# A fitted model's guesses for real and hypothetical materials (not simulated directly)

TaRh3 [Pmmn]; ML-r2SCAN; λ × ρ$_{0}$: 11.3 ×10⁻¹⁶ Ω m²
PIn$_{3}$Si$_{2}$ [Pmc2$_{1}$, no. 26]; ML-r2SCAN; λ × ρ$_{0}$: 31.9 ×10⁻¹⁶ Ω m²